Properties predicted by machine learning for real and hypothetical materials (not calculations):

We ran ML-r2SCAN+U on ZnSc2GeO6 (space group P2_1/c) and found that its mean electron mass is 1.21 electron masses. When TaRhS4 (space group Pmn21) is calculated with ML-r2SCAN+rVV10, the mean electron mass is 1.00 electron masses. We ran ML-DFT-r2SCAN on Sr2YGaS5 (space group Cmc2_1) and found that its mean electron mass is 0.42 electron masses. We ran ML-DFT-r2SCAN on RbLa3SnS7 (space group P6_3) and found that its mean electron mass is 1.68 electron masses. We ran ML-DFT-r2SCAN on Sm3Ga2O5F5 (space group Pc) and found that its mean electron mass is 0.54 electron masses. We ran ML-r2SCAN+rVV10 on N6H12Ga4O18P6 (space group P-1) and found that its mean electron mass is 0.50 electron masses. When BaCa3V7S9O39 (space group Pmc2_1) is calculated with ML-r2SCAN+U, the mean electron mass is 15.5 electron masses. We ran ML-DFT-r2SCAN on Ba7CaV8Mo8O44 (space group Pma2) and found that its mean electron mass is 3.0 electron masses. We ran ML-r2SCAN+U on Ba2VO4 (space group I4/mmm) and found that its mean electron mass is 2.34 electron masses. When Ca2CrTaO6 (space group P21/m) is calculated with ML-r2SCAN+U, the mean electron mass is 1.04 electron masses. We ran ML-DFT-r2SCAN on BaWON2 (space group P1) and found that its mean electron mass is 0.74 electron masses. When HTm(SO4)2 (space group P2_1/c) is calculated with ML-DFT-r2SCAN, the mean electron mass is 2.54 electron masses. When Nd2ZnPtO6 (space group P2_1/c) is calculated with ML-r2SCAN+U, the mean electron mass is 1.42 electron masses. We ran ML-r2SCAN+rVV10 on TlPbCl3 (space group Pnma) and found that its mean electron mass is 0.71 electron masses. We ran ML-DFT-r2SCAN on BaMgSnWO6 (space group R3m) and found that its mean electron mass is 2.10 electron masses. When Na2Al4O7 (space group P-1) is calculated with ML-DFT-r2SCAN, the mean electron mass is 0.45 electron masses. When CaNd2O4 (space group Cmce) is calculated with ML-r2SCAN, without spin-orbit coupling, over all directions, the mean electron mass is 0.73 electron masses. We ran ML-r2SCAN+U on Ca5Mg2FeSi7O22 (space group P21) and found that its mean electron mass is 0.89 electron masses. When Fr4Na2PaTl2Cl15 (space group P-1) is calculated with ML-r2SCAN+rVV10, the mean electron mass is 12.4 electron masses. We ran ML-r2SCAN+rVV10 on Ca2PbF6 (space group I4/mmm) and found that its mean electron mass is 0.90 electron masses. We ran ML-DFT-r2SCAN on La3O2(SeO3)2Cl (space group Pnma) and found that its mean electron mass is 4.8 electron masses. We ran ML-r2SCAN+rVV10 on ZnCO3·5H2O (space group P2_1/c) and found that its mean electron mass is 0.56 electron masses. When Ag7AuSc8O16 (space group P-6m2) (carriers: electrons) is calculated with ML-HSE06 with spin-orbit coupling where it matters, over all directions, the mean electron mass is 0.90 electron masses. We ran ML-r2SCAN+U on PbMgNiO4 (space group Imma) and found that its mean electron mass is 0.33 electron masses. When Zn2Sn2SbAs3 (space group C2) is calculated with ML-HSE06 with spin–orbit coupling, the mean electron mass is 0.052 electron masses. When CsGe8H (space group P2/m) is calculated with ML-DFT-r2SCAN, the mean electron mass is 0.143 electron masses. When Ba4Hf3ZrB8O24 (space group R-3c) is calculated with ML-r2SCAN+rVV10, the mean electron mass is 3.2 electron masses. When Rb3LaAs2O6 (space group P-3m1) is calculated with ML-DFT-r2SCAN, the mean electron mass is 1.62 electron masses. We ran ML-r2SCAN+rVV10 on OsOBr2 (space group P-4m2) and found that its mean electron mass is 0.50 electron masses. When C6H20I2N2O2 (space group P-1) is calculated with ML-r2SCAN+rVV10, the mean electron mass is 1.17 electron masses. When CeHf3O8 (space group P1) is calculated with ML-DFT-r2SCAN, the mean electron mass is 41 electron masses. When Ba3(FeO3)2 (space group R-3c) is calculated with ML-DFT-r2SCAN, the mean electron mass is 8.5 electron masses.